Surrogate-model predictions for possibly hypothetical materials

Ta6Te4Se3 (Pmma, no. 51) | ML-r2SCAN, from the Fermi surface | mean plasma frequency: 1.77 eV
Sr2Ir4ZnGa3 (P-4m2, no. 115) | ML-DFT-r2SCAN | plasma frequency: 3.39 eV
Mg2Ag9Zn (P4/mmm, no. 123) | ML-DFT-r2SCAN | plasma frequency: 7.91 eV
Ti9ZnSi2 (P4/mmm, no. 123) | ML-DFT-r2SCAN | plasma frequency: 2.55 eV
Zr2RhGa3 (Cm, no. 8) | ML-DFT-r2SCAN | plasma frequency: 3.32 eV
Ir4Ti5Rh2 (P-1) | ML-DFT-r2SCAN | plasma frequency: 2.70 eV
Cr9Co2RuC12 (Cmcm, no. 63) | ML-DFT-r2SCAN | plasma frequency: 2.63 eV
MnCo3Ni5GePt6 (R-3, no. 148) | ML-DFT-r2SCAN | plasma frequency: 4.06 eV